Estimated by a model fitted to DFT

compound  space group  system  method  migration barrier [eV]
ZnO  -  H$_{i}$ diffusion, q = -1  estimated DFT-r2SCAN  1.03
ZnTe  -  In$_{i}$ diffusion, q = +3  surrogate DFT-HSE06  1.22
InGaZnO4  P2/m  Pt migration by the interstitial mechanism, ordered crystalline, charge 0  ML-DFT-r2SCAN  1.25
anatase TiO$_2$  -  Ba$_{i}$ diffusion, q = +2  surrogate DFT-HSE06  1.08